Approximate values from a learned model for possibly hypothetical materials (not first-principles results)

nickel containing dissolved gold at 650 kelvin
functional: ML-r²SCAN
Gibbs free energy of grain boundary segregation: -0.61 eV

platinum containing dissolved tungsten at 850 kelvin
functional: ML-r²SCAN
Gibbs free energy of grain boundary segregation: -0.02 eV

tantalum containing dissolved antimony at 400 kelvin
functional: ML-r²SCAN
Gibbs free energy of grain boundary segregation: -0.76 eV

Cr in hcp Co at 550 K
functional: ML-r²SCAN
Gibbs free energy of grain boundary segregation: -0.18 eV